# ML estimates for real and hypothetical materials (not calculations)

Compound, Symmetry, Theory, Remark, Result
InAs(100) grown on TlErS₂(0001), -, ML-r2SCAN+rVV10, this method failed a lab check, work of separation 0.38 J/m²
Mg4Se3S, R3m, ML-r2SCAN+rVV10, -, mean lattice thermal conductivity with one isotope of each element at 300 K by the Boltzmann equation in r2SCAN 17.6 W/(m K)
CaSc₂Te₄ (calcium scandium telluride), P3, ML-r2SCAN and r2SCAN+rVV10, -, static dielectric constant 19.9
MgTe₂O₅(010) grown on monoclinic Ga₂O₃(100), -, ML-r2SCAN+rVV10, this method failed a lab check, work of separation 0.68 J/m²